In place of calculations or measurements, all entries below give a machine-learned model's estimate of what the named method would yield. Some random noise has been added.

The predicted association energy (positive if bound) for neutral pair from neutral constituents for the complex formed by a substitutional Li impurity at the W site and a Mn interstitial in 2H-WSe2, using surrogate HSE, is 2.8 eV.
The surrogate r²SCAN prediction for the dopant segregation energy (positive if the dopant prefers the semiconductor interior to every interface site) of the O_i defect at the Zr3Cu4Si2/Si (110) interface (remark: an idealized interface) is about -0.7 eV.
Turning to the Te2Zn2V cluster in diamond cubic Si (Fd-3m), the surrogate HSE full dissociation energy (cost of separating the cluster into a vacancy and individual dopants, all neutral) amounts to about 9.4 eV.
For reference, the surrogate r2SCAN+rVV10 relaxed work of separation for Ir (111) in contact with ZnO (10-10) (wurtzite type) across an interface containing H at 0.38 monolayer coverage (remark: this method failed a lab check: a work of adhesion's change between two substrates) is 1.45 J/m2.
With surrogate r²SCAN, the segregation energy for B at a site normally held by Si at the boundary between Si (110) and a film of Mo (remark: an idealized interface) is about -0.9 eV.
The surrogate HSE prediction for the binding energy E_b for neutral pair from neutral constituents (energy released on pairing) of the nickel-hafnium pair (Ni_Si–Hf_i) in diamond cubic Si (Fd-3m, cubic) is 2.41 eV.
The surrogate HSE prediction for the binding energy of the complex (neutral defects, isolated defects minus complex) of the Sn_Si-Coᵢ complex in silicon-I is 0.30 eV.
In the surrogate r²SCAN description of the N_i defect at the interface between Hf4CuSi4 and Si (001) (remark: an idealized interface), the segregation energy is -2.66 eV.
Surrogate r2SCAN+rVV10 | the Nb (110)/BaO-terminated BaTiO3 (001) (cubic perovskite type) interface with C at an areal density of 12.6 nm^-2 (remark: this method failed a lab check: a work of adhesion's change between two substrates) | relaxed film-substrate work of separation | 0.78 J/m2
For a Ca-on-In substitution paired with a N interstitial defect (Ca_{In}–N_{i}) in IGZO (No. 10, ordered mixed crystal), we find the surrogate HSE binding energy of the complex (neutral pair from neutral constituents, > 0 is attractive) to be 1.2 eV.
In the case of the Sc–B complex (Sc_Si–B_Si) in silicon-I, the complex binding energy (neutral defects, positive = bound) from surrogate HSE is 1.0 eV.
Property: neutral-interstitial binding energy; system: one Co atom in an interstitial position held at a vacancy with one As on neighbouring lattice sites in diamond-cubic Ge (Fd-3m); surrogate HSE value: 3.5 eV.
In surrogate r²SCAN, the relaxed work of separation associated with an overlayer of In (101) on MoSi-terminated Mo3Si (001) (A15 type) with B at a dose of 1.1e15 cm^-2 at the buried interface (remark: not checked against measurements) is 1.2 J/m2.
If you need the association energy (neutral defects, energy cost of separating the pair) for an iron–niobium defect pair (Fe_Be–Nb_i) in wurtzite BeO, surrogate HSE gives about 3.52 eV.
With surrogate HSE, the binding energy for neutral pair from neutral constituents (positive if bound) for Cd_{Si}-Hf_{i} in diamond cubic elemental silicon is about 2.0 eV.
For the Sn (100)/Al-terminated V2AlC (0001) (211 MAX type) junction incorporating O at a coverage of 0.25 ML (remark: not checked against measurements), the relaxed work of adhesion at the surrogate r²SCAN level of theory is 1.1 J/m2.
The surrogate HSE binding energy (positive if they attract) (between neutral defects) for a pair made of yttrium on the germanium site and lanthanum on the silicon site in zinc-blende SiGe (No. 216, modeled as an ordered alloy) is 2.4 eV.
Question: For the Sb (0001)-on-TaN-terminated TaN (11-21) (ε-TaN structure) interface carrying Cl at 4.3 atoms per nm² (remark: not checked against measurements), what is the relaxed work of separation (cost per unit area of detaching the film, with the impurity on the more favourable face) in surrogate r²SCAN? Answer: 0.01 J/m2.
